Estimates, from a fitted model

# ML-estimated modulus of rigidity [GPa]; ML-estimated melting point [K]
Li₂CdSi = 28.8 1000
Sm₀.₉₅Gd₀.₀₅ = 19.8 1300
Hf₂Cu₉Ni₃P₇ = 59 1400
LuV5S14 = 22.7 1200
Sb₀.₁P₀.₉ = 23.9 900
Mo₂AlC = 112 2200
LiSmTiO4 = 67 1800
Si₀.₁₄Ge₀.₈₆O₂ = 35.3 1300